compound  symmetry  theory  estimated band gap [eV]
Ba₂OZn  No. 143  ML-r²SCAN  0.00